Exercise 4. Use the fact that the ML-estimated thermal conductivity k of Na3GdC2O7 (P63/mmc, hexagonal) is 1.29 W/(m K).

Exercise 4. Use the fact that the ML-estimated thermal conductivity k of SI is 0.81 W/(m K).

Exercise 4. Use the fact that the ML-estimated thermal conductivity k of Zr1.12Ir0.98Sb0.72As0.18 is 9.7 W/(m K).

Exercise 4. Use the fact that the ML-estimated thermal conductivity k of RbBaF3 is 1.56 W/(m K).